Rough figures, taken from calculations and perturbed at random

* alpha-quartz SiO₂, substitutional P impurity at the Si site paired with a Si-site vacancy: approximate HSE06 (remark: P_Si–v_Si(-1) has rearranged away from the named sites; the host may rearrange around P_Si–v_Si(-1); P_Si–v_Si(-3) may not be converged) transition level above valence band (-1/-3) 5.21 eV
* GaN, N-site vacancy paired with the H interstitial: approximate HSE06 (remark: the atom fills the vacancy) transition level above valence band (+2/0) 2.37 eV
* AlN, substitutional Ca impurity at the Al site paired with the H interstitial: approximate HSE06 transition level above valence band (0/-2) 4.35 eV
* monoclinic HfO₂ [P2₁/c], substitutional N impurity at the O site paired with a substitutional N impurity at the O site: approximate HSE06 transition level above valence band (+4/+3) 1.52 eV
* ordered Hf₀.₅Zr₀.₅O₂ [Pc], substitutional Ga impurity at the Hf site paired with a substitutional W impurity at the Hf site, an ordered alloy: approximate HSE06 (remark: a level of Ga_Hf–W_Hf may be missing) transition level above valence band (+2/+1) 0.4 eV
* 4H-SiC, substitutional Ga impurity at the Si site paired with the O interstitial: approximate HSE06 transition level above valence band (0/-1) 1.94 eV
* α-Al₂O₃ [R-3c], substitutional N impurity at the O site paired with a substitutional Y impurity at the Al site: approximate HSE06 transition level above valence band (+1/0) 1.58 eV
* beta-Si₃N₄, substitutional Ge impurity at the Si site paired with a Si-site vacancy: approximate HSE06 (remark: Ge_Si–v_Si can rearrange into a lower defect) transition level above valence band (0/-1) 0.91 eV